* triclinic Li3Nb4AlTeO15 (P-1): ML-r2SCAN ε_∞ (r2SCAN) 4.84
* trigonal Ra3As2S8 (P-3m1): ML-r²SCAN+rVV10 K_0 35.4 GPa
* ZnPo (P63mc): ML-r²SCAN+rVV10 lattice contribution to the thermal conductivity at 300 K (directional average, single isotope per element, r2SCAN + BTE) 7.9 W/m·K
* tetragonal Ga2AlSb3 (gallium aluminum antimonide) (I-4m2), Si at the Al position (SiAl): ML-r²SCAN+rVV10 with HSE06 band edges (remark: further charges may be stable) charge-state transition level (+/0) referenced to the VBM 1.14 eV
* tetragonal ordered Ge0.5Si0.5Se2 (I-4), Al at the Si position (AlSi): ML-r²SCAN+rVV10 with HSE06 band edges (remark: further charges may be stable) charge-state transition level (0/−) referenced to the VBM 0.49 eV
* In (I4/mmm), dilute Ge solute: ML-r2SCAN E_sol relative to the pure solute element 0.75 eV
* TaOF3 homobilayer: ML-r²SCAN+rVV10 (remark: this method failed a lab check) separation work 0.387 J/m^2
* cubic NaSrInWO6 (F-43m): ML-r²SCAN+U electronic part of the relative permittivity (ε_el) 4.19
* film of Ta3N5(001) (Cmcm) on BeSe(111)A (F-43m), coincidence cell 2: ML-r²SCAN+rVV10 (remark: this method failed a lab check) interface separation energy 1.97 J/m^2
* hafnium zirconium yttrium silicon oxynitride glass (Zr/(Hf+Zr+Y+Si) = 0.23, Y/(Hf+Zr+Y+Si) = 0.22, Si/(Hf+Zr+Y+Si) = 0.12, N/(N+O) = 0.16): ML-r²SCAN+rVV10 (remark: a learned potential made the glass) ρ 6.94 g/cm³
* Al2O3(100) (C2/m)/SrZrN2(10-14) (R-3m) heterojunction, coincidence cell 2: ML-r²SCAN+rVV10 with HSE06 band edges hole barrier from Al2O3 into SrZrN2 -3.13 eV
* hexagonal HfMnZn2 intermetallic (P63/mmc): ML-r2SCAN modulus of elasticity in shear 60 GPa
* HfAl3/GaN(10-10): ML-r²SCAN with HSE06 band edges (remark: this method failed a lab check) Φ_Bn 0.61 eV
* monoclinic Be3GaCrVO8 (P21/m): ML-r²SCAN+U K_0 221 GPa
* amorphous Ga37Si17Se25Te21: an ML model of a learned potential ρ 4.51 g/cm³
* triclinic NaAlGe6 (sodium aluminum germanide) (P-1), (2-10)-oriented surface: ML-r²SCAN+rVV10 surface energy 1.01 J/m^2